Rough figures, taken from calculations and perturbed at random

LaAlO3, 0 state of interstitial Mn atoms, rhombohedral, unpaired electrons: 1 / approximate r2SCAN / migration barrier (along [1 2 -1]) 2.44 eV
Sc2O3, Sn_Sc–V_Sc complex carrying total charge -2, bixbyite / approximate HSE06 / migration barrier (in all three dimensions) 3.17 eV
AlAs (F-43m), -2 state of interstitial C atoms, zinc-blende / approximate r2SCAN / activation energy for migration (in all three dimensions) 0.66 eV
anatase TiO2, La_Ti-V_Ti pair in charge state -5 / approximate r2SCAN / migration enthalpy (along [1 0 0]) 1.83 eV